CuFO₂ (No. 166), Cu interstitial migration, ion charge: 1, path: the easiest by ML-HSE06 on a learned potential's paths → migration energy barrier 0.67 eV
Ti₂Ag₅F₁₂ (No. 2) by ML-HSE → estimated energy gap 1.80 eV
MgBe4Te5 (I-4) by ML-G0W0 with spin-orbit coupling → estimated energy gap 3.23 eV
film of rosiaite-type lead metaantimonate (112̄0) on monoclinic indium tantalate (010) by ML-r²SCAN+rVV10 (remark: this method failed a lab check) → work of separation 1.36 J/m²
ordered ZnAs₀.₅P₀.₅ (No. 19) by ML-r²SCAN+rVV10 → estimated energy gap 0.84 eV
R-3 MgPdF6(01-12) on Cmc21 Ag2GeS3(110), fit 2 by ML-r²SCAN+rVV10 with HSE06 band edges → VBM of the film relative to the substrate -3.25 eV
Mo₅KOPo₉ (No. 2) by ML-r²SCAN → estimated energy gap 0.00 eV
1L molybdenum disulfide on a cobalt disilicide (110) electrode by ML-r²SCAN+rVV10 → work of separation without relaxation 0.66 J/m²
In₂SrCu₂O₆ (No. 139), (001) surface, from the bulk band edges by ML-r²SCAN → valence band maximum below the vacuum level 3.47 eV
Nb₅PtBa₃O₁₂ (No. 129) by ML-HSE → estimated energy gap 0.00 eV
Sb3Ru on amorphous ZrO2 by ML-r²SCAN (remark: a learned potential made the glass) → ideal work of separation with unrelaxed surfaces 0.20 J/m²
Ca5Pt2In (I4/mcm) by ML-revTPSS → ΔEf -0.71 eV per atom
Sn₂AlGaTc₂ (No. 5) by ML-HSEsol → estimated energy gap 0.77 eV
Fm-3m Ca(110) on P212121 BaGeO3(001) by ML-r²SCAN+rVV10 with HSE06 band edges (remark: this method failed a lab check) → electron injection barrier 0.13 eV
Se-S-Ta glass (30 at.% S and 5 at.% Ta, balance Se) by ML-r²SCAN+rVV10 (remark: a learned potential made the glass) → E_form 0.01 eV per atom
NbGe2 on O-terminated diamond(111) by ML-r²SCAN with HSE06 band edges (remark: this method failed a lab check) → electron injection barrier 3.85 eV